Approximate values from a learned model.

According to ML-r2SCAN+rVV10, indium zinc tungsten oxide glass (Zn/(In+Zn+W) = 0.35, W/(In+Zn+W) = 0.17) (remark: a learned potential made the glass) has a modulus of elasticity of 89 GPa.

According to ML-r2SCAN+rVV10, Y6PSe5 [C2/m, no. 12] has an αV/3 at 300 K of 11.2 10⁻⁶/K.

According to ML-hybrid DFT (HSE06), Hg5As2 [P-1] has an estimated bandgap energy of 0.00 eV.

At the ML-DFT (r2SCAN) level, the (112) surface of Nb2Cu2Sc3 [Cmcm] shows a specific surface energy of 1.66 J/m^2.

According to ML-r2SCAN+rVV10, C18H10FeN6Cu [Pnnm, no. 58] has an effective mass of electrons of 8.1 m0.

According to ML-DFT (r2SCAN), Sc4MgCd5 [P4/mmm, no. 123] has a formation energy per atom of -0.28 eV atom⁻¹.

According to ML-r2SCAN+rVV10, indium hafnium oxide glass (Hf/(In+Hf) = 0.36) (remark: a learned potential made the glass) has a ρ of 7.84 g/cm^3.

According to ML-DFT (r2SCAN), Ca2V2O7 (10-10) [P-31m, no. 162] has an ionization potential of 6.93 eV.

According to ML-r2SCAN+rVV10, SiZrBCaON glass (16.1 at.% Si, 14.2 at.% Zr, 5.6 at.% B, 1.5 at.% Ca, 46.3 at.% O and 16.3 at.% N) (remark: a learned potential made the glass) has a ρ of 3.71 g/cm^3.

According to ML-r2SCAN+rVV10, amorphous Al66Zn17Mo17 oxide (remark: a learned potential made the glass) has a ρ of 4.15 g/cm^3.

At the ML-DFT (r2SCAN) level, VO3H [P21/m, no. 11] shows a valence-band hole effective mass of 4.1 m0.

According to ML-r2SCAN+rVV10, trigonal Si3N4 (10-10)/cubic C (100) (remark: this method failed a lab check) has an interface separation energy of 3.68 J/m^2.

At the ML-r2SCAN+rVV10 level, Y5Ge4Se14 (010) [C2/m, no. 12] shows a specific surface energy of 0.41 J/m^2.

At the ML-r2SCAN+rVV10 level, C5H9ClP6O2 [P21] shows an estimated bandgap energy of 4.04 eV.

According to ML-r2SCAN+rVV10 with HSE06 band edges, the VN (100)–1L-HfS2 interface (remark: this method failed a lab check) has an n-type barrier height of 0.26 eV.

At the ML-DFT (r2SCAN) level, CrGaOs2 [F-43m, no. 216] shows a shear modulus of 121 GPa.